Estimated by a model fitted to DFT

* body-centered tetragonal In(001)/cubic Sc₃InN(110) stack: ML-predicted r²SCAN+rVV10 work of separation 1.78 J/m²